Neither calculated nor measured, every value below is a machine-learned model's estimate of what the named method would find. Some random noise has been added.

The estimated r2SCAN value of the relaxed interfacial work of separation for the Ir(111)/quartz-type GeO2(0001) interface with a sheet density of 3.6e14 B atoms per cm² (remark: not checked against measurements) is 0.2 J/m2.
If estimated r2SCAN+rVV10 is used for Au(001) on rutile-type OsO2(110) with O at 11.2 atoms per nm² where the two meet (remark: this method has passed no lab check, and failed one on pairs that react), the resulting relaxed work of separation (cost per unit area of detaching the film, with the impurity on the more favourable face) is 0.8 J/m2.
Estimated relaxed interfacial work of separation for the interface between Cu(111) and bixbyite-type Y2O3(110) containing 1.1e15 Mg atoms per square centimetre (remark: not checked against measurements) (estimated r2SCAN): 0.9 J/m2.
The estimated r2SCAN result for the relaxed work of separation of a film of Fe(110) on ZrO2(001) (baddeleyite structure) with Cl at 0.50 monolayer coverage at the interface (remark: not checked against measurements) is about 0.1 J/m2.
For YTaO4(010) (M′-fergusonite structure) coated with Ta(110), with S at an areal density of 1.9 nm^-2 at the boundary (remark: this method failed a lab check: a work of adhesion's change between two substrates), we find the estimated r2SCAN+rVV10 work of separation to be 1.5 J/m2.
For a system consisting of a layer of Cd(0001) on a substrate of BaWO4(001) (scheelite structure) with H at a dose of 1.1e15 cm^-2 sandwiched between them (remark: not checked against measurements), the estimated r2SCAN interfacial work of separation (both surfaces relaxed, impurity retained by the one that binds it more strongly) is 0.1 J/m2.
Property: relaxed separation work (lower of the values for leaving the impurity on the film or on the substrate); system: the Pd(111)/rock salt-type TiN(001) boundary decorated with 7.8 atoms of Cl per square nanometre (remark: not checked against measurements); estimated r2SCAN value: 0.53 J/m².
The interfacial work of separation (both surfaces relaxed, impurity retained by the one that binds it more strongly) for Au(111) bonded to CoSi(110) (FeSi structure) with H impurities at 8.6e14 cm⁻² in between (remark: this method has passed no lab check, and failed one on pairs that react), according to estimated r2SCAN+rVV10, is 1.6 J/m².
For a layer of Os(0001) on a substrate of Co2Si-type Ni2Si(210) with B impurities at 4.8e14 cm⁻² sandwiched between them (remark: not checked against measurements), the work of separation after relaxation at the estimated r2SCAN level of theory is 3.28 J/m2.
